Predictions of a model fitted to DFT (not first-principles results).

compound; functional; Schottky barrier Φn [eV]
Ag(111) deposited on Al₂SiO₅(001); ML-r2SCAN+rVV10 with HSE06 band edges; 3.62
Au(001) deposited on Sn-terminated CaSnO₃(010); ML-r2SCAN+rVV10 with HSE06 band edges; 1.85
TiN(001) deposited on SrMoO₄(112); ML-r2SCAN+rVV10 with HSE06 band edges; 0.49
Y(0001) on CaF2(111) (fluorite structure); ML-r2SCAN+rVV10 with HSE06 band edges; 1.94
Pt(111) on CaO(001) (rock salt structure); ML-r2SCAN+rVV10 with HSE06 band edges; 3.37
Re(0001) deposited on CaWO₄(001); ML-r2SCAN+rVV10 with HSE06 band edges; 1.38
Re(0001) deposited on NaCl(001); ML-r2SCAN+rVV10 with HSE06 band edges; 2.85
Fe(110) deposited on MoO₃(100); ML-r2SCAN+rVV10 with HSE06 band edges; 0.38
Tl(0001) deposited on NaTaO₃(120); ML-r2SCAN+rVV10 with HSE06 band edges; -0.12
Tl(0001) deposited on polar orthorhombic hafnia-type HfO₂(210); ML-r2SCAN+rVV10 with HSE06 band edges; 2.29
Ru(0001) deposited on BaO-terminated BaZrO₃(001); ML-r2SCAN+rVV10 with HSE06 band edges; 2.07
Sc(0001) deposited on CaMoO₄(112); ML-r2SCAN+rVV10 with HSE06 band edges; 0.57